Output of a DFT surrogate for known or invented materials

Formula; Symmetry; Method; Electron Frohlich coupling
orthorhombic Hf₂N₂Se; Immm, No. 71; ML-r²SCAN; 1.21
tetragonal K₂SnF₆ (potassium hexafluorostannate(IV)); P4₂/mnm, No. 136; ML-r²SCAN; 5.7
orthorhombic C₆H₉NO₃; Pca2₁, No. 29; ML-r²SCAN; 5.4
Sr19Ga3Bi3Se3O26; P-1; ML-r²SCAN; 3.8
monoclinic YAgPb₃S₄O; P2₁, No. 4; ML-r²SCAN; 1.64
monoclinic LiPr₂(CSe₂)₂Sc₃; C2/c, No. 15; ML-r²SCAN; 0.88
monoclinic Na₃Ca(CO₃)(PO₄); P2₁, No. 4; ML-r²SCAN; 3.9
orthorhombic FrRbAu₄P₂; Cmce, No. 64; ML-r²SCAN; 0.95
Cs13Hf9Br2O33; R-3m; ML-r²SCAN; 7.5
monoclinic BaYBS₄; P2₁/m, No. 11; ML-r²SCAN; 2.66
BiGaO2S; P4mm; ML-r²SCAN; 1.11
KLuS2; P63/mmc; ML-r2SCAN+rVV10 and r2SCAN; 1.89
tetragonal Zn₂SnGeTe₄; I4̄, No. 82; ML-r²SCAN; 0.38
orthorhombic MgZnS₂; Pmn2₁, No. 31; ML-r²SCAN; 0.73
tetragonal Gd₂MoO₆; I4₁/acd, No. 142; ML-r²SCAN; 5.7
YVO4; I41/a; ML-r²SCAN; 4.1
Al3Ga2Ag6BSe12; P42/mnm; ML-r2SCAN+rVV10 and r2SCAN; 0.45
monoclinic Na₂ZnGe₃O₈; P2₁, No. 4; ML-r²SCAN; 2.34
tetragonal Ga₂SiTe; P4̄m2, No. 115; ML-r2SCAN+rVV10 and r2SCAN; 0.112
rhombohedral LiBa₂PtO₆; R3̄m, No. 166; ML-r²SCAN; 2.78
trigonal ZrTi₂O₆; P3̄1m, No. 162; ML-r²SCAN; 3.25
tetragonal BiAlO₂Se; P4mm, No. 99; ML-r²SCAN; 1.10
cubic Na₁₀B₁₄O₂₅Cl₂; F23, No. 196; ML-r²SCAN; 3.68
monoclinic Cs₂K₂TlTcO₇; P2₁, No. 4; ML-r²SCAN; 8.0